cubic Y4Rh7Ge6 (space group #229) | ML-r2SCAN | enthalpy of formation: -1.0 eV/atom
triclinic C36H26Cl2Ga2O8 (space group #2) | ML-r2SCAN+rVV10 | electron effective mass m*: 8 m₀
SrGa2Te4 (010) on top of SrMg2As2 (0001) | ML-r2SCAN+rVV10 with HSE06 band edges | valence band offset ΔEv (positive if lower in SrMg2As2): -0.6 eV
amorphous Te75La18Si7 oxynitride with 28% N | ML-r2SCAN (remark: a learned potential made the glass) | static dielectric constant ε0: 20
amorphous Zr51P34Al15 oxide | ML-r2SCAN (remark: a learned potential made the glass) | static dielectric constant ε0: 12
InSiSe3 (2L) | ML-r2SCAN+rVV10 (remark: this method failed a lab check) | W_sep: 0.25 J/m^2
AgNi2S3 (space group P-3m1), (10-10) surface | ML-r2SCAN | WF: 5.6 eV
hexagonal Ba3InRu2O9 (space group #194) | ML-r2SCAN, quasi-harmonic to first order | mean linear thermal expansion coefficient at 300 K from r2SCAN: 10 ppm/°C
Cd0.5625Hg0.4375Te/Mg0.8125Zn0.1875Te heterojunction (substrate: CdSe0.0625Te0.9375(001)) | ML-HSE06 + spin-orbit coupling (remark: this method failed a lab check) | conduction band offset ΔEc (positive if lower in Hg0.4375Cd0.5625Te): 1.4 eV
orthorhombic CoPt3 (space group #62), (203) face | ML-PBEsol | surface energy: 2.0 J/m^2
orthorhombic Ca2Al5Bi (space group #55) | ML-r2SCAN | predicted band gap Eg: 0.0 eV
P3121 Te(10-10) on P63mc BeO(0001)B, fit 2 | ML-r2SCAN+rVV10 with HSE06 band edges | valence band offset ΔEv (positive if lower in BeO): 3.2 eV